At the ML-r2SCAN meta-GGA level, amorphous Ta58Sb30Y12 oxynitride with 20% N (remark: a learned potential made the glass) shows an energy of formation of -2.30 eV/atom.
At the ML-r²SCAN+D3 level, amorphous Sb43Ga29Se28 (remark: a learned potential made the glass) shows an energy of formation of -0.24 eV/atom.
According to ML-r2SCAN meta-GGA, amorphous Mg49La40Al6Sc5 oxide (remark: a learned potential made the glass) has an energy of formation of -3.14 eV/atom.
According to ML-r2SCAN meta-GGA, amorphous 35.1Y2O3-36.5SrO-28.4SiO2 (mol%) (remark: a learned potential made the glass) has an energy of formation of -3.45 eV/atom.
According to ML-r2SCAN meta-GGA, amorphous Al38La24Si21Y17 oxide (remark: a learned potential made the glass) has an energy of formation of -3.38 eV/atom.
At the ML-r²SCAN+D3 level, amorphous Ga19Ge12Te62Se7 (remark: a learned potential made the glass) shows an energy of formation of -0.12 eV/atom.
According to ML-r²SCAN+D3, amorphous Ge24Sb18Se58 (remark: a learned potential made the glass) has an energy of formation of -0.17 eV/atom.
At the ML-r2SCAN meta-GGA level, amorphous Al0.51Ge0.49O1.248N0.332 (remark: a learned potential made the glass) shows an energy of formation of -2.22 eV/atom.
At the ML-r2SCAN meta-GGA level, amorphous Ga54Sc46 oxide (remark: a learned potential made the glass) shows an energy of formation of -2.83 eV/atom.
According to ML-r²SCAN+D3, amorphous Si24Ga14Se38S24 (remark: a learned potential made the glass) has an energy of formation of -0.49 eV/atom.
At the ML-r2SCAN meta-GGA level, amorphous Mg44Si32Y18Ti6 oxynitride with 37% N (remark: a learned potential made the glass) shows an energy of formation of -2.39 eV/atom.
According to ML-r²SCAN+D3, amorphous Ge32Si11S57 (remark: a learned potential made the glass) has an energy of formation of -0.34 eV/atom.
According to ML-r²SCAN+D3, amorphous As23S45Se32 (remark: a learned potential made the glass) has an energy of formation of 0.03 eV/atom.
At the ML-r2SCAN meta-GGA level, amorphous 76SiO2-17La2O3-7TiO2 (mol%) (remark: a learned potential made the glass) shows an energy of formation of -3.17 eV/atom.
According to ML-r²SCAN+D3, amorphous As29Ge12Te59 (remark: a learned potential made the glass) has an energy of formation of 0.10 eV/atom.
At the ML-r2SCAN meta-GGA level, amorphous Si0.73La0.27O1.702N0.109 (remark: a learned potential made the glass) shows an energy of formation of -3.00 eV/atom.
At the ML-r2SCAN meta-GGA level, amorphous Si0.66Al0.34O0.915N0.61 (remark: a learned potential made the glass) shows an energy of formation of -2.15 eV/atom.
According to ML-r²SCAN+D3, amorphous Ga37Ge8Te35Se20 (remark: a learned potential made the glass) has an energy of formation of -0.34 eV/atom.
According to ML-r²SCAN+D3, amorphous Ge19As26Sb11Se44 (remark: a learned potential made the glass) has an energy of formation of -0.07 eV/atom.
According to ML-r²SCAN+D3, amorphous As18Sb5Te65Ga12 (remark: a learned potential made the glass) has an energy of formation of -0.02 eV/atom.
At the ML-r2SCAN meta-GGA level, amorphous As65Ta20Ti15 oxynitride with 21% N (remark: a learned potential made the glass) shows an energy of formation of -1.92 eV/atom.
At the ML-r²SCAN+D3 level, amorphous Sb24Si12Sn12Te44Se8 (remark: a learned potential made the glass) shows an energy of formation of -0.06 eV/atom.
At the ML-r2SCAN meta-GGA level, amorphous Si0.65Y0.19Ta0.16O1.208N0.518 (remark: a learned potential made the glass) shows an energy of formation of -2.45 eV/atom.
According to ML-r²SCAN+D3, amorphous Ge26Ta22Sb10Se42 (remark: a learned potential made the glass) has an energy of formation of -0.55 eV/atom.
At the ML-r²SCAN+D3 level, amorphous La38Sb8Te28S26 (remark: a learned potential made the glass) shows an energy of formation of -1.39 eV/atom.
At the ML-r2SCAN meta-GGA level, amorphous Si71Mg21Y8 oxynitride with 21% N (remark: a learned potential made the glass) shows an energy of formation of -2.54 eV/atom.
According to ML-r2SCAN meta-GGA, amorphous As90Ta10 oxide (remark: a learned potential made the glass) has an energy of formation of -1.92 eV/atom.
At the ML-r²SCAN+D3 level, amorphous As18Sb35S47 (remark: a learned potential made the glass) shows an energy of formation of -0.11 eV/atom.
According to ML-r2SCAN meta-GGA, amorphous Si0.7Y0.18Ta0.12O1.133N0.558 (remark: a learned potential made the glass) has an energy of formation of -2.38 eV/atom.
At the ML-r2SCAN meta-GGA level, amorphous 68.1La2O3-25.2TiO2-6.7SiO2 (mol%) (remark: a learned potential made the glass) shows an energy of formation of -3.39 eV/atom.
According to ML-r²SCAN+D3, amorphous Ge20S34Te25Se21 (remark: a learned potential made the glass) has an energy of formation of -0.11 eV/atom.
According to ML-r2SCAN meta-GGA, amorphous Sr0.53Ge0.37Ta0.1O1.068N0.301 (remark: a learned potential made the glass) has an energy of formation of -2.38 eV/atom.